Approximate values from a learned model for real and hypothetical materials (not calculations).

Tl3Mo2F9 (space group P63/mmc)
functional: ML-r2SCAN+U+rVV10 shifted to the HSE06 gap
refractive index n_c at 589 nm: 1.86

CuCdAuS2 (space group Cmme)
functional: ML-r2SCAN+rVV10 shifted to the HSE06 gap
refractive index n_c at 589 nm: 3.06

rhombohedral LiAg2NpCl6 (lithium silver neptunium chloride) (space group R-3)
functional: ML-r2SCAN+rVV10 shifted to the HSE06 gap
refractive index n_c at 589 nm: 1.84

orthorhombic Sr2HfSe4 (strontium hafnium selenide) (space group Pbam)
functional: ML-r2SCAN shifted to the HSE06 gap
refractive index n_c at 589 nm: 2.83

rhombohedral CoTe6O13 (space group R-3)
functional: ML-r2SCAN+U shifted to the HSE06 gap
refractive index n_c at 589 nm: 2.24

triclinic TaAu3Se2Te2 (space group P-1)
functional: ML-r2SCAN shifted to the HSE06 gap
refractive index n_c at 589 nm: 3.80

orthorhombic Sc2Li2P2S11 (space group Cmce)
functional: ML-r2SCAN+rVV10 shifted to the HSE06 gap
refractive index n_c at 589 nm: 2.39

orthorhombic Fe2Mo3O9 (space group Pmm2)
functional: ML-r2SCAN shifted to the HSE06 gap
refractive index n_c at 589 nm: 2.71

tetragonal ReRb2Cl5F (space group I4mm)
functional: ML-r2SCAN+rVV10 shifted to the HSE06 gap
refractive index n_c at 589 nm: 1.81

orthorhombic BaZnHf2N4 (barium zinc hafnium nitride) (space group Cmcm)
functional: ML-r2SCAN shifted to the HSE06 gap
refractive index n_c at 589 nm: 2.95

orthorhombic Sr2SiSe4 (space group Ama2)
functional: ML-r2SCAN+rVV10 shifted to the HSE06 gap
refractive index n_c at 589 nm: 2.41

tetragonal HfRa2Se2S2 (space group I4/mmm)
functional: ML-r2SCAN+rVV10 shifted to the HSE06 gap
refractive index n_c at 589 nm: 2.82

monoclinic CeCN2Cl (space group Cm)
functional: ML-r2SCAN shifted to the HSE06 gap
refractive index n_c at 589 nm: 1.97

Al2GeTe (space group I-42d)
functional: ML-r2SCAN+rVV10 shifted to the HSE06 gap
refractive index n_c at 589 nm: 3.68

monoclinic Np2Na2SbPS8 (space group P2/m)
functional: ML-r2SCAN+rVV10 shifted to the HSE06 gap
refractive index n_c at 589 nm: 2.71

SbAsO4 (space group Cmcm)
functional: ML-r2SCAN shifted to the HSE06 gap
refractive index n_c at 589 nm: 2.05

orthorhombic BaCa2V2O8 (barium calcium vanadium oxide) (space group Cmc21)
functional: ML-r2SCAN shifted to the HSE06 gap
refractive index n_c at 589 nm: 1.98

Rb2Sc2Mn2Te3Se3 (space group P2)
functional: ML-r2SCAN+rVV10 shifted to the HSE06 gap
refractive index n_c at 589 nm: 2.75

CuNiAlCl6 (space group P-31c)
functional: ML-r2SCAN+U shifted to the HSE06 gap
refractive index n_c at 589 nm: 1.87

orthorhombic CaTa2O6 (calcium tantalum oxide) (space group Pmn21)
functional: ML-r2SCAN shifted to the HSE06 gap
refractive index n_c at 589 nm: 2.15

rhombohedral Cs3Y3ZrS8 (cesium yttrium zirconium sulfide) (space group R-3m)
functional: ML-r2SCAN+rVV10 shifted to the HSE06 gap
refractive index n_c at 589 nm: 2.21

trigonal MnZnBa2O2Te2 (space group P3m1)
functional: ML-r2SCAN+rVV10 shifted to the HSE06 gap
refractive index n_c at 589 nm: 2.26

tetragonal AuAl5Se8 (gold aluminum selenide) (space group P42nm)
functional: ML-r2SCAN shifted to the HSE06 gap
refractive index n_c at 589 nm: 2.67

rhombohedral GaCa2SbO6 (space group R3)
functional: ML-r2SCAN shifted to the HSE06 gap
refractive index n_c at 589 nm: 1.91

rhombohedral Sr3Ti3MoN8 (strontium titanium molybdenum nitride) (space group R-3m)
functional: ML-r2SCAN shifted to the HSE06 gap
refractive index n_c at 589 nm: 3.31

triclinic In3Ca2BaCs3F18 (space group P-1)
functional: ML-r2SCAN+rVV10 shifted to the HSE06 gap
refractive index n_c at 589 nm: 1.49

CaTl2ZnAu2Cl6 (space group C2/m)
functional: ML-r2SCAN+rVV10 shifted to the HSE06 gap
refractive index n_c at 589 nm: 2.16

trigonal Ra6N3H2Cl (space group P-3m1)
functional: ML-r2SCAN+rVV10 shifted to the HSE06 gap
refractive index n_c at 589 nm: 2.61

rhombohedral Ni2MnF6 (nickel manganese fluoride) (space group R3)
functional: ML-r2SCAN+U shifted to the HSE06 gap
refractive index n_c at 589 nm: 1.56

rhombohedral HgCdBe4Ti2F16 (space group R3)
functional: ML-r2SCAN+U shifted to the HSE06 gap
refractive index n_c at 589 nm: 1.52

monoclinic LiVCl4 (lithium vanadium chloride) (space group C2/m)
functional: ML-r2SCAN+rVV10 shifted to the HSE06 gap
refractive index n_c at 589 nm: 1.92

tetragonal CaZr3HgO8 (calcium zirconium mercury oxide) (space group P42/mcm)
functional: ML-r2SCAN shifted to the HSE06 gap
refractive index n_c at 589 nm: 2.18